Machine-learning estimates, not calculations

Crystal	Functional	Remark	Ideal work of separation (W_sep) [J m-2]
P63mc GaN(0001)A on P-3m1 Hf2N2S(0001)	surrogate r2SCAN+rVV10	-	3.22
Mo(110)/InS(100) interface	surrogate r2SCAN+rVV10	this method failed a lab check: work of separation	2.46